## Ti2Rh3Au3 (space group I-42d)
ML-r2SCAN results
resistivity at 300 K: 30 μΩ cm

## ordered CeMg2.5Zn2.5Hg2 (space group Immm, orthorhombic)
ML-r2SCAN results
resistivity at 300 K: 40 μΩ cm

## La2SmInAgSb3 (space group P-31m)
ML-r2SCAN results
resistivity at 300 K: 63 μΩ cm

## ScO (space group Pmmn, orthorhombic)
ML-r2SCAN results
resistivity at 300 K: 42 μΩ cm

## ScTiN2 (space group R-3m, rhombohedral)
ML-r2SCAN results
resistivity at 300 K: 16 μΩ cm

## Y6Si3Ir10Se16S3 (space group P4/nbm, tetragonal)
ML-r2SCAN results
resistivity at 300 K: 115 μΩ cm

## KLi2Zr2 (space group I4/mmm, tetragonal)
ML-r2SCAN results
resistivity at 300 K: 55 μΩ cm

## Hf4MgN2 (space group Cmcm)
ML-r2SCAN results
resistivity at 300 K: 37 μΩ cm

## ScPdIn (space group Cmcm, orthorhombic)
ML-PBEsol results
resistivity at 300 K: 32 μΩ cm

## ZrNbC2 (space group R-3m)
ML-r2SCAN results
resistivity at 300 K: 22 μΩ cm

## Lu3CdP6Ru4Au6 (space group C2/m, monoclinic)
ML-r2SCAN results
resistivity at 300 K: 60 μΩ cm

## YErSi2Pt4 (space group R3)
ML-PBEsol+SOC results
resistivity at 300 K: 62 μΩ cm